Estimates for ideal, clean interfaces

I4/mcm Ta5Si3(110) on Pm-3m Sr3SnO(100)
functional: ML-r²SCAN+rVV10
work of separation W_sep: 1.97 J/m^2

Ta₂C(011̄1) on a NaBr(100) substrate
functional: ML-r²SCAN+rVV10
remark: this method failed a lab check: work of separation
work of separation W_sep: 0.47 J/m^2